Mo2O5Rh (Cc) was studied in ML-HSE06, where its electronic permittivity equals 11.0.
AlBiO2S (P-1) was studied in ML-r2SCAN, where its electronic permittivity equals 5.96.
LaYCu2O2S2 (P4mm) was studied in ML-HSE06, where its electronic permittivity equals 6.02.
Al2Ba2Ca2S3Te4 (R3) was studied in ML-HSE06, where its electronic permittivity equals 5.39.
Sn(PoO3)2 (P21/c) was studied in ML-r2SCAN, where its electronic permittivity equals 4.78.
C2H2N4O12 (F222) was studied in ML-HSE06, where its electronic permittivity equals 2.32.
Ca2SnS3F2 (Pnma) was studied in ML-r2SCAN, where its electronic permittivity equals 4.34.
Within ML-r²SCAN and HSE06, Y6NiO12 (R-3) is found to have an electronic permittivity of 5.72.